Compound & Space group & System & Functional & Result \\
\hline
TaIr₂ & P6/mmm & - & ML-DFT-r2SCAN & Poisson's ratio σ 0.310 \\
LaNiIn & P6̄2m & V(Ni)[0] defect, Ni-rich growth conditions & ML-DFT-r2SCAN & net magnetic moment change Δμ 0.01 Bohr magnetons \\
HfTiSn & P6₃/mmc & - & ML-DFT-r2SCAN & density of states at the Fermi energy 0.263 per eV per atom \\
Na4SiO4 & P42/n & at 300 K & ML-DFT-r2SCAN & phonon frequency below which 50% of the heat is carried 63.7 1/cm \\
La₂HfNbN₅ & Cmc2₁ & - & ML-DFT-r2SCAN & hole DOS effective mass 1.58 m0 \\
RbNaSm₂O₄ & R3̄m & - & ML-DFT-r2SCAN & crystal density 6.03 g/cm3 \\
La₉Al₂Zn₂Ag₃O₂₀ & Pc & - & ML-DFT-r2SCAN & F_vib(100 K) 49.8 meV per atom \\
C₁₄H₂₆CuO₂₀Cr₂ & P1̄ & - & ML-r2SCAN+rVV10 shifted to the HSE06 gap & optical absorption coefficient for vertical transitions at a wavelength of 589 nm 0.0 per μm \\
Cs₆IBr₅ & P3̄ & - & ML-r2SCAN+rVV10 & highest zone-centre LO frequency 132 1/cm \\
Ac₂(SiN₂)S₂ & C2/m & 300 K & ML-DFT-r2SCAN & lattice heat diffusivity 2.87 mm²/s \\
BiMn₄Al₈ & I4/mmm & - & ML-r2SCAN+U & T_MF 768 K \\
LiNdY3AgO8 & Cmmm & - & ML-r2SCAN with spin–orbit coupling & linear spin-splitting coefficient of the conduction band 0.0000 eV Å \\
Ca₂KRh₃O₈ & R3m & - & ML-DFT-r2SCAN & m_e* along c 20.8 m0 \\
Li9Y24Mg3Pd2 & F-43m & - & ML-DFT-r2SCAN & longitudinal speed of sound 4.05 km/s \\
Na(AsH₃)₂Br & C2/c & - & ML-r2SCAN+rVV10 shifted to the HSE06 gap & Abbe coefficient 21.2 \\
TiRuBi & F4̄3m & - & ML-DFT-r2SCAN & elastic constant C11 184 GPa \\